Machine-learning estimates, not calculations

CuAl2(110) on top of SrNbO3(010) by ML-predicted r2SCAN+rVV10 => work per unit area to separate the interface into two free surfaces 1.92 J m⁻²
TiN(100) on top of InP(110) by ML-predicted r2SCAN+rVV10 (remark: this method failed a lab check: work of separation) => work per unit area to separate the interface into two free surfaces 0.85 J m⁻²